Estimated by a model fitted to DFT

HfZrO4 in Pc, Sr_Hf-Cr_i pair, an ordered alloy / ML-predicted HSE06 / equilibrium binding energy at mid-gap: 1.1 eV
SiC in P63mc, Cd_Si-V_Si pair carrying total charge +2, 4H / ML-predicted r2SCAN / hopping barrier for long-range diffusion: 4.16 eV
Si2N2O in Cmc21, complex of one Cl atom in place of a host O atom and P at a site normally held by N at nearest-neighbour separation / surrogate HSE06 (remark: shallow levels aren't counted) / ε(+1/-1) above the valence band maximum: 4.39 eV
wurtzite GaN, nearest-neighbour configuration of one Ag atom in place of a host Ga atom and Zr substituting for Ga / ML-estimated HSE06 / reaction energy gain for Ag_Ga(0) + Zr_Ga(+1) → Ag_Ga–Zr_Ga(+1): 0.2 eV
Si3N4, Nb(i), q = +2, β-phase / ML-predicted HSE06 / migration energy: 1.2 eV
monoclinic ZrO2, one Mn atom in an interstitial position as a nearest neighbour of F at an interstitial site / surrogate HSE06 / binding energy of the pair in charge state +4: 0.23 eV
ZnO in P63mc, +2 state of Fe in interstitial configuration, wurtzite / ML-estimated r2SCAN / activation energy for migration: 0.83 eV
quartz (SiO2) in P3221, complex of a Cu interstitial and interstitial N / estimated HSE06 (remark: shallow levels aren't counted) / +3/+2 charge-state transition energy above the VBM: 0.06 eV